{"compound": "Ti4Nb3", "space_group": "P2_1/m", "method": "ML-r²SCAN", "enthalpy of formation [eV per atom]": 0.07}
{"compound": "BaRa3V4P8O32", "space_group": "C2", "method": "ML-r2SCAN+U", "remark": "without LO-TO splitting", "highest Γ-point phonon frequency [1/cm]": 1221}
{"compound": "ZrNi3/aluminum phosphide (110) contact", "method": "ML-r²SCAN", "interfacial energy per unit area (γ_int) [J m⁻²]": 0.77}
{"compound": "Pt5Cu2Ge", "space_group": "Pbam", "system": "(041) surface", "method": "ML-r²SCAN", "surface energy γ [J m⁻²]": 1.50}
{"compound": "junction between indium phosphide and In0.625Al0.375As0.8125Sb0.1875, coherently strained to (001)-oriented GaSb", "method": "ML-HSE06+SOC", "remark": "this method failed a lab check", "band offset CBM(In0.625Al0.375As0.8125Sb0.1875) − CBM(InP) [eV]": 0.04}
{"compound": "junction between Zn0.875Mg0.125O and Ga0.375Al0.625N, coherently strained to (0001)-oriented ZnO", "method": "ML-HSE06+SOC", "remark": "this method failed a lab check", "band offset CBM(Al0.625Ga0.375N) − CBM(Mg0.125Zn0.875O) [eV]": 0.89}
{"compound": "Cu3Au(111)–A-type sesquioxide-type lanthanum oxide (0001) interface", "method": "ML-r2SCAN+rVV10", "remark": "this method failed a lab check", "ideal work of separation (W_sep) [J m⁻²]": 0.91}
{"compound": "I-43d Sc4C3(110) on F-43m GaN(110)", "method": "ML-r2SCAN+rVV10 with HSE06 band edges", "band offset VBM(Sc4C3) − VBM(GaN) [eV]": 2.45}
{"compound": "amorphous Fe48B32Co20", "method": "ML-r²SCAN", "remark": "a learned potential made the glass; the modulus is about 15% above a fully relaxed glass's", "E-modulus [GPa]": 207}
{"compound": "Hf4Si8IrPd3", "space_group": "P2_1/m", "system": "neutral Hf vacancy, in the hafnium-rich limit", "method": "ML-r²SCAN", "defect formation energy [eV]": 3.40}
{"compound": "LaTi4Pd2Se12", "space_group": "Pm", "method": "ML-r²SCAN", "enthalpy of formation [eV per atom]": -1.17}
{"compound": "Sm2Th2UO10", "space_group": "R-3m", "method": "ML-r²SCAN", "modulus of rigidity (G) [GPa]": 82}